Machine-learning estimates, not calculations

rhombohedral MgB9N (0001)/orthorhombic perovskite barium titanate (010) junction | estimated r2SCAN+rVV10 | interface separation energy 1.29 J/m²
tetragonal Sr2Nb5O9 (001)/tetragonal ditantalum boride (001) junction | estimated r2SCAN+rVV10 | interface separation energy 3.21 J/m²
cubic SnF3 (111)/tetragonal Cu2ZnSiTe4 (103) junction | estimated r2SCAN+rVV10 | interface separation energy 0.44 J/m²
hexagonal Zr5Ge3 (10-10)/tetragonal dimolybdenum nitride (100) junction | estimated r2SCAN+rVV10 | interface separation energy 3.68 J/m²
cubic MgAu (110)/tetragonal dimolybdenum nitride (100) junction | estimated r2SCAN+rVV10 | interface separation energy 2.26 J/m²
hexagonal LaZn5 (0001)/hexagonal niobium nitride (10-10) junction | estimated r2SCAN+rVV10 | interface separation energy 2.07 J/m²
hexagonal lanthanum (0001)/rhombohedral antimony (0001) junction | estimated r2SCAN+rVV10 | interface separation energy 1.36 J/m²
CrSi2-type niobium digermanide (10-10)/cementite-type Cr3C (010) junction | estimated r2SCAN+rVV10 | interface separation energy 4.53 J/m²